Rough figures, taken from calculations and perturbed at random

Nitrogen substituting for oxygen complexed with titanium substituting for hafnium in o-HfO₂ [Pca2₁, #29] was studied in approximate HSE06 hybrid DFT, where its transition level below conduction band (-3/-5) equals 0.38 eV.
Within approximate HSE06 hybrid DFT, Ge on Al's site next to Mg on Al's site in alpha-Al2O3 [R-3c] (remark: some electrons of Ge_Al–Mg_Al(-3) may be the host's own) is found to have a binding energy (positive if they attract) (Ge_Al(-2) + Mg_Al(-1) → Ge_Al–Mg_Al(-3)) of -0.82 eV.
W migration by the interstitial mechanism in ZrO2 [P21/c] (monoclinic, charge +6) was studied in approximate r2SCAN meta-GGA (remark: r2SCAN's barrier changed by -0.81 eV from the smaller supercell to the larger, so it may not be converged in the cell's size; The r2SCAN search in 96 sites also met a path whose top is at only about 2.0 eV), where its migration barrier (along [1 0 1]) equals 2.52 eV.
Beryllium substituting for aluminum complexed with calcium substituting for aluminum in w-AlN was studied in approximate HSE06 hybrid DFT (remark: the host may rearrange around Be_Al–Ca_Al(+2)), where its binding energy (positive if they attract) (Be_Al(0) + Ca_Al(+1) + h⁺ → Be_Al–Ca_Al(+2)) equals 1.11 eV.
A zinc monovacancy complexed with hydrogen at an interstitial site in zincblende ZnTe was studied in approximate HSE06 hybrid DFT, where its binding energy (positive if they attract) (v_Zn(-1) + H_i(+1) → v_Zn–H_i(0)) equals 1.29 eV.
Within approximate HSE06 hybrid DFT, Mg on Si's site next to O on C's site in 4H-SiC [P63mc] is found to have a transition level above valence band (+1/0) of -0.08 eV.
Within approximate HSE06 hybrid DFT, aluminum substituting for hafnium complexed with lanthanum substituting for hafnium in ordered Hf₀.₅Zr₀.₅O₂ [Pc, #7] (chemically ordered alloy) is found to have a binding energy (positive if they attract) (Al_Hf(-1) + La_Hf(-1) → Al_Hf–La_Hf(-2)) of 0.18 eV.
Within approximate HSE06 hybrid DFT, calcium substituting for yttrium complexed with silicon substituting for yttrium in bixbyite Y₂O₃ is found to have a binding energy (positive if they attract) (Fermi level at mid-gap) of 0.58 eV.
H migration by the interstitial mechanism in Cu [Fm-3m] (fcc) was studied in approximate r2SCAN meta-GGA, where its migration barrier (in all three dimensions) equals 0.1 eV.
Within approximate HSE06 hybrid DFT, gallium substituting for silicon complexed with copper at an interstitial site in α-quartz SiO₂ is found to have a binding energy (positive if they attract) (between neutral defects) of 6.29 eV.
Copper substituting for gallium complexed with sulfur substituting for arsenic in zincblende GaAs was studied in approximate HSE06 hybrid DFT, where its transition level above valence band (0/-1) equals -0.29 eV.
Germanium substituting for lanthanum complexed with hafnium substituting for lanthanum in hexagonal La₂O₃ was studied in approximate HSE06 hybrid DFT (remark: the host may rearrange around Ge_La–Hf_La(-2)), where its binding energy (positive if they attract) (Ge_La(-3) + Hf_La(+1) → Ge_La–Hf_La(-2)) equals 0.55 eV.